Output of a DFT surrogate for known or invented materials (not simulated directly):

According to ML-HSE06 + spin-orbit coupling, the junction between Si<sub>0.875</sub>Ge<sub>0.125</sub> and Si<sub>0.625</sub>Ge<sub>0.3125</sub>Sn<sub>0.0625</sub> on a (110) Ge substrate (remark: this method failed a lab check) has an electron barrier from the first layer into the second of 0.20 eV.
At the ML-HSE06 + spin-orbit coupling level, the junction between GaAs and In<sub>0.0625</sub>Al<sub>0.3125</sub>Ga<sub>0.625</sub>As<sub>0.5</sub>P<sub>0.5</sub> on a (001) GaAs substrate (remark: this method failed a lab check) shows an electron barrier from the first layer into the second of 0.25 eV.
According to ML-HSE06 + spin-orbit coupling, In0.75Al0.25As/GaSb on InP(001) (remark: this method failed a lab check) has an electron barrier from the first layer into the second of 0.70 eV.
According to ML-HSE06 + spin-orbit coupling, the junction between Al<sub>0.0625</sub>Ga<sub>0.9375</sub>As<sub>0.4375</sub>P<sub>0.5625</sub> and ZnSe<sub>0.8125</sub>Te<sub>0.1875</sub> on a (001) ZnS<sub>0.5</sub>Se<sub>0.5</sub> substrate (remark: this method failed a lab check) has an electron barrier from the first layer into the second of -0.16 eV.
At the ML-HSE06 + spin-orbit coupling level, the junction between In<sub>0.125</sub>Ga<sub>0.875</sub>N and In<sub>0.375</sub>Ga<sub>0.625</sub>N on a (10−10) In<sub>0.1875</sub>Ga<sub>0.8125</sub>N substrate (remark: this method failed a lab check) shows an electron barrier from the first layer into the second of -0.49 eV.
At the ML-HSE06 + spin-orbit coupling level, In0.5Al0.5As/In0.75Ga0.25P on In0.375Ga0.625As(110) (remark: this method failed a lab check) shows an electron barrier from the first layer into the second of -0.24 eV.
According to ML-HSE06 + spin-orbit coupling, the junction between Zn<sub>0.3125</sub>Cd<sub>0.6875</sub>Se and Al<sub>0.5</sub>Ga<sub>0.5</sub>As<sub>0.25</sub>Sb<sub>0.75</sub> on a (110) InP substrate (remark: this method failed a lab check) has an electron barrier from the first layer into the second of 0.84 eV.
At the ML-HSE06 + spin-orbit coupling level, In0.375Ga0.625As/Al0.6875Ga0.3125As on GaAs(001) (remark: this method failed a lab check) shows an electron barrier from the first layer into the second of 0.61 eV.
According to ML-HSE06 + spin-orbit coupling, the junction between In<sub>0.125</sub>Al<sub>0.875</sub>N and In<sub>0.1875</sub>Al<sub>0.1875</sub>Ga<sub>0.625</sub>N on a (0001) Al<sub>0.1875</sub>Ga<sub>0.8125</sub>N substrate (remark: this method failed a lab check) has an electron barrier from the first layer into the second of -0.95 eV.
According to ML-HSE06 + spin-orbit coupling, InAs0.75Sb0.25/GaSb on In0.25Al0.75Sb(001) (remark: this method failed a lab check) has an electron barrier from the first layer into the second of 0.69 eV.
According to ML-HSE06 + spin-orbit coupling, the junction between InAs<sub>0.375</sub>P<sub>0.625</sub> and In<sub>0.375</sub>Al<sub>0.625</sub>As on a (110) GaSb substrate (remark: this method failed a lab check) has an electron barrier from the first layer into the second of 0.38 eV.
At the ML-HSE06 + spin-orbit coupling level, GaP/InAs on GaSb(001) (remark: this method failed a lab check) shows an electron barrier from the first layer into the second of -0.32 eV.
According to ML-HSE06 + spin-orbit coupling, Si0.09375Ge0.90625/In0.1875Ga0.8125As on GaAs(110) (remark: this method failed a lab check) has an electron barrier from the first layer into the second of -0.11 eV.
At the ML-HSE06 + spin-orbit coupling level, the junction between In<sub>0.25</sub>Al<sub>0.4375</sub>Ga<sub>0.3125</sub>As<sub>0.5</sub>P<sub>0.5</sub> and GaP on a (110) Al<sub>0.875</sub>Ga<sub>0.125</sub>P<sub>0.6875</sub>Sb<sub>0.3125</sub> substrate (remark: this method failed a lab check) shows an electron barrier from the first layer into the second of -0.21 eV.
According to ML-HSE06 + spin-orbit coupling, the junction between AlAs and GaP on a (001) AlAs<sub>0.9375</sub>P<sub>0.0625</sub> substrate (remark: this method failed a lab check) has an electron barrier from the first layer into the second of -0.08 eV.
According to ML-HSE06 + spin-orbit coupling, the junction between In<sub>0.625</sub>Ga<sub>0.375</sub>As<sub>0.6875</sub>P<sub>0.3125</sub> and In<sub>0.8125</sub>Ga<sub>0.1875</sub>As<sub>0.125</sub>P<sub>0.875</sub> on a (001) In<sub>0.75</sub>Al<sub>0.25</sub>As substrate (remark: this method failed a lab check) has an electron barrier from the first layer into the second of 0.23 eV.
According to ML-HSE06 + spin-orbit coupling, the junction between In<sub>0.0625</sub>Al<sub>0.0625</sub>Ga<sub>0.875</sub>Sb and In<sub>0.6875</sub>Al<sub>0.3125</sub>As<sub>0.6875</sub>Sb<sub>0.3125</sub> on a (001) InAs substrate (remark: this method failed a lab check) has an electron barrier from the first layer into the second of -0.43 eV.
At the ML-HSE06 + spin-orbit coupling level, the junction between In<sub>0.0625</sub>Al<sub>0.25</sub>Ga<sub>0.6875</sub>N and In<sub>0.125</sub>Al<sub>0.8125</sub>Ga<sub>0.0625</sub>N on a (10−10) GaN substrate (remark: this method failed a lab check) shows an electron barrier from the first layer into the second of 0.38 eV.
At the ML-HSE06 + spin-orbit coupling level, the junction between CdTe and Cd<sub>0.75</sub>Mg<sub>0.25</sub>Te on a (001) Hg<sub>0.5</sub>Cd<sub>0.5</sub>Te substrate (remark: this method failed a lab check) shows an electron barrier from the first layer into the second of 0.22 eV.
At the ML-HSE06 + spin-orbit coupling level, the junction between In<sub>0.3125</sub>Ga<sub>0.6875</sub>Sb and In<sub>0.25</sub>Al<sub>0.75</sub>As<sub>0.75</sub>Sb<sub>0.25</sub> on a (001) In<sub>0.875</sub>Al<sub>0.125</sub>As substrate (remark: this method failed a lab check) shows an electron barrier from the first layer into the second of 0.16 eV.
According to ML-HSE06 + spin-orbit coupling, the junction between In<sub>0.0625</sub>Al<sub>0.9375</sub>As<sub>0.5</sub>P<sub>0.5</sub> and Si<sub>0.8125</sub>Ge<sub>0.15625</sub>Sn<sub>0.03125</sub> on a (001) Si<sub>0.5</sub>Ge<sub>0.5</sub> substrate (remark: this method failed a lab check) has an electron barrier from the first layer into the second of -0.16 eV.
At the ML-HSE06 + spin-orbit coupling level, the junction between In<sub>0.5625</sub>Al<sub>0.4375</sub>As and GaSb on a (001) In<sub>0.375</sub>Ga<sub>0.625</sub>Sb substrate (remark: this method failed a lab check) shows an electron barrier from the first layer into the second of 0.31 eV.
According to ML-HSE06 + spin-orbit coupling, the junction between Zn<sub>0.1875</sub>Cd<sub>0.8125</sub>Se and In<sub>0.1875</sub>Ga<sub>0.8125</sub>P on a (001) GaAs substrate (remark: this method failed a lab check) has an electron barrier from the first layer into the second of 0.75 eV.
At the ML-HSE06 + spin-orbit coupling level, In0.5625Ga0.4375As0.5P0.5/Al0.375Ga0.625As0.375Sb0.625 on Zn0.625Cd0.375Se(001) (remark: this method failed a lab check) shows an electron barrier from the first layer into the second of 0.68 eV.